Machine-learning estimates, not calculations

Calculations on an As atom occupying a Hf site paired with substitutional N on the O sublattice in polar orthorhombic HfO2 with estimated HSE06 yield an equilibrium binding energy at the conduction band's bottom of 0.07 eV. With ML-estimated HSE06, we obtain for the Cd_C-Si_C pair in diamond a binding energy for E_F pinned at mid-gap of 0.76 eV.